Values estimated by a neural network for known or invented materials:

1. Fm-3m Cu(100) on Fm-3m ThO2(111): ML-r²SCAN+rVV10 with HSE06 band edges (remark: this method failed a lab check) n-type barrier height 2.3 eV
2. Pt3Ge(101) on a cubic C(100) substrate: ML-r²SCAN+rVV10 with HSE06 band edges (remark: this method failed a lab check) n-type barrier height 4.4 eV
3. Ir(111) on a Si2N2O(110) substrate: ML-r²SCAN+rVV10 with HSE06 band edges (remark: this method failed a lab check) n-type barrier height 4.3 eV
4. Mo2N(001) on a MgTa2O6(100) substrate: ML-r²SCAN+rVV10 with HSE06 band edges (remark: this method failed a lab check) n-type barrier height 0.6 eV
5. LiPd(10-10) on a BaSnO3(110) substrate, coincidence cell 2: ML-r²SCAN+rVV10 with HSE06 band edges (remark: this method failed a lab check) n-type barrier height -0.5 eV
6. Cr3C2(100) on a Sr2Ta2O7(010) substrate: ML-r²SCAN+rVV10 with HSE06 band edges (remark: this method failed a lab check) n-type barrier height 0.0 eV
7. P-3m1 PtTe2(0001) on Pnnm OsSb2(010): ML-r²SCAN+rVV10 with HSE06 band edges (remark: this method failed a lab check) n-type barrier height 0.0 eV
8. Fm-3m PtIn2(111) on P-421m BaS3(001), fit 2: ML-r²SCAN+rVV10 with HSE06 band edges (remark: this method failed a lab check) n-type barrier height 0.7 eV
9. Co2MnSn(110) on an Ag2O(110) substrate: ML-r²SCAN+rVV10 with HSE06 band edges (remark: this method failed a lab check) n-type barrier height 0.2 eV
10. P63/mmc Dy(10-10) on Fm-3m GeTe(100): ML-r²SCAN+rVV10 with HSE06 band edges (remark: this method failed a lab check; 4f levels left out) n-type barrier height 0.3 eV
11. AuSn(0001) on a tetragonal GeO2(110) substrate: ML-r²SCAN+rVV10 with HSE06 band edges (remark: this method failed a lab check) n-type barrier height 0.3 eV
12. MnPt(110) on a SrAl2O4(100) (Pnma) substrate: ML-r²SCAN+rVV10 with HSE06 band edges (remark: this method failed a lab check) n-type barrier height 3.1 eV
13. CrSb(10-11) on a BaAu2O4(112) substrate: ML-r²SCAN+rVV10 with HSE06 band edges (remark: this method failed a lab check) n-type barrier height 1.2 eV
14. HfTe5(010) on a ThO2(110) substrate: ML-r²SCAN+rVV10 with HSE06 band edges (remark: this method failed a lab check) n-type barrier height 4.6 eV
15. PaN(100) on a ZnPtF6(01-12) substrate: ML-r²SCAN+rVV10 with HSE06 band edges (remark: this method failed a lab check) n-type barrier height 1.1 eV
16. HoTe(100) on an AlGa3N4(010) [wurtzite (11-20)] substrate: ML-r²SCAN+rVV10 with HSE06 band edges (remark: this method failed a lab check; 4f levels left out) n-type barrier height 1.1 eV
17. Hf3AlN(010) on a HgF2(100) substrate: ML-r²SCAN+rVV10 with HSE06 band edges (remark: this method failed a lab check) n-type barrier height -0.1 eV
18. Nb3Pt(100) on an InGaAs2(112) [zincblende (110)] substrate: ML-r²SCAN+rVV10 with HSE06 band edges (remark: this method failed a lab check) n-type barrier height 0.1 eV
19. Bi3Se4(0001) on a MgSiN2(010) substrate: ML-r²SCAN+rVV10 with HSE06 band edges (remark: this method failed a lab check) n-type barrier height 3.5 eV
20. Pnnm Pd2B(110) on P42/nmc HfO2(001), fit 2: ML-r²SCAN+rVV10 with HSE06 band edges (remark: this method failed a lab check) n-type barrier height 1.7 eV
21. TbAs(100) on a LuN(100) substrate: ML-r²SCAN+rVV10 with HSE06 band edges (remark: this method failed a lab check; 4f levels left out) n-type barrier height 0.3 eV
22. CuTe(001) on a tetragonal BaTiO3(110) substrate: ML-r²SCAN+rVV10 with HSE06 band edges (remark: this method failed a lab check) n-type barrier height 1.2 eV
23. Pt3Si(11-1) on a ZnTe(110) substrate: ML-r²SCAN+rVV10 with HSE06 band edges (remark: this method failed a lab check) n-type barrier height 1.2 eV
24. Sb2Te(0001) on a Sb2Se3(100) substrate, coincidence cell 2: ML-r²SCAN+rVV10 with HSE06 band edges (remark: this method failed a lab check) n-type barrier height 0.3 eV
25. P63/mmc Pr(0001) on Fd-3m MgAl2O4(111): ML-r²SCAN+rVV10 with HSE06 band edges (remark: this method failed a lab check; 4f levels left out) n-type barrier height 2.1 eV
26. MnPd(001) on a PbTe(100) substrate: ML-r²SCAN+rVV10 with HSE06 band edges (remark: this method failed a lab check) n-type barrier height -0.4 eV
27. TiAl(110) on a GeAsSe(001) substrate: ML-r²SCAN+rVV10 with HSE06 band edges (remark: this method failed a lab check) n-type barrier height 1.2 eV
28. Fm-3m VN(100) on P63/mmc WS2(0001): ML-r²SCAN+rVV10 with HSE06 band edges (remark: this method failed a lab check) n-type barrier height 0.3 eV
29. Cu(111) on a MgTa2O6(100) substrate: ML-r²SCAN+rVV10 with HSE06 band edges (remark: this method failed a lab check) n-type barrier height 0.6 eV
30. Nb(110) on a Li2S(111) substrate: ML-r²SCAN+rVV10 with HSE06 band edges (remark: this method failed a lab check) n-type barrier height 1.0 eV
31. Cd(10-10) on a SiC2N4(111) substrate: ML-r²SCAN+rVV10 with HSE06 band edges (remark: this method failed a lab check) n-type barrier height 3.0 eV
32. Dy(10-10) on a KNO3(11-20) substrate: ML-r²SCAN+rVV10 with HSE06 band edges (remark: this method failed a lab check; 4f levels left out) n-type barrier height 0.9 eV